Calculated results with some random noise added

We ran approximate HSE06 hybrid DFT on a pair made of an O-for-C substitution and interstitial O in 4H-silicon carbide and found that its binding energy E_b (O_C⁰ + O_i⁰ ⇌ (O_C–O_i)⁰, positive = bound) is 4.8 eV.
When a pair made of a C-for-N substitution and interstitial Li in wurtzite gallium(III) nitride is calculated with approximate HSE06 hybrid DFT, the binding energy E_b (Fermi energy at mid-gap, positive = bound) is 0.61 eV.